{"formula": "Au3 Te4 Zr1", "sg": "P4̄3m", "xc": "ML-r2SCAN+rVV10", "absorption cross section per particle volume (C_abs/V) for a small sphere immersed in water, 700 to 1350 nm [μm²/μm³]": 5.47}
{"formula": "Cu3 La2 Ti1", "sg": "P4/mmm", "xc": "ML-r²SCAN", "Θ_D [K]": 231}
{"formula": "In1 Ni1", "sg": "P6/mmm", "case": "neutral In monovacancy (VIn), In-rich regime", "xc": "ML-r²SCAN", "net magnetic moment change Δμ [μ_B]": -0.01}
{"formula": "Ba2Cd5SnAsAu", "sg": "P3m1", "xc": "ML-r2SCAN+rVV10", "solar absorptance α_s (opaque) [%]": 50.1}
{"formula": "magnesium hexafluorogermanate (MgGeF₆)", "sg": "P2₁/c", "xc": "ML-r2SCAN+U", "Poisson's ratio σ": 0.124}
{"formula": "In1 Ta1 Ti2", "sg": "P3̄1m", "xc": "ML-r²SCAN", "ε_2 at 1 eV excluding the intraband (Drude) term": 31.8}
{"formula": "COP2S2", "sg": "P212121", "xc": "ML-r2SCAN+rVV10", "magnetic moment [μB per atom]": 0.000}
{"formula": "Ca1 Ga1 H1 Si1", "sg": "P3m1", "xc": "ML-r²SCAN", "r²SCAN energy gap without spin-orbit interaction [eV]": 0.70}
{"formula": "Cu2 Mo1 O6 W1", "sg": "P2₁/c", "xc": "ML-r2SCAN+U", "estimated band-gap deformation potential dE_g/d ln V [eV]": 0.50}
{"formula": "Ga2 Mg1 V3", "sg": "C2/m", "xc": "ML-r²SCAN", "ε_2 at 1.5 eV excluding the intraband (Drude) term": 25.7}
{"formula": "cobalt pernitride (CoN₂)", "sg": "Pa3̄", "xc": "ML-r²SCAN", "vibrational zero-point energy [meV atom⁻¹]": 94}
{"formula": "Ba2CuFeO3S", "sg": "P4/nmm", "xc": "ML-r²SCAN", "ω_max [cm^-1]": 643}
{"formula": "Ni3Zn2Ge", "sg": "P-3m1", "xc": "ML-r²SCAN", "average volume per atom [Å3/atom]": 11.7}
{"formula": "Ba2SrIn2P4", "sg": "C2/m", "xc": "ML-r2SCAN+rVV10", "average phonon frequency ⟨ω⟩ [cm^-1]": 156}
{"formula": "Co2 In1 La5", "sg": "I4/mcm", "xc": "ML-r²SCAN", "paramagnetic Curie–Weiss temperature [K]": 276}
{"formula": "Al3Ir4Pt9W", "sg": "Pmmm", "xc": "ML-r²SCAN", "ε_2 at 1.5 eV excluding the intraband (Drude) term": 38.9}